Within ML-r²SCAN, the Hf2Sb(110) surface (I4/mmm) is found to have a surface energy per unit area of 1.28 J m-2.
The (01-11) surface of In7B8O3 (P-3m1) was studied in ML-r²SCAN, where its surface energy per unit area equals 0.84 J m-2.
Within ML-r²SCAN, the HfLuN2(10-10) surface (P63/mmc) is found to have a surface energy per unit area of 1.77 J m-2.
the V3W(011) surface (Pmma) was studied in ML-r²SCAN, where its surface energy per unit area equals 2.97 J m-2.
the Al2CuO8Si2(120) surface (Cmce) was studied in ML-r²SCAN, where its surface energy per unit area equals 1.28 J m-2.
Within ML-r²SCAN, the Ba4Cu2La2O9(0001) surface (R-3) is found to have a surface energy per unit area of 0.73 J m-2.
the Al4CrHf(11-20) surface (R-3) was studied in ML-r²SCAN, where its surface energy per unit area equals 1.52 J m-2.
The (001) surface of Mg8Ge4Si4AsP15 (P1) was studied in ML-r²SCAN, where its surface energy per unit area equals 0.91 J m-2.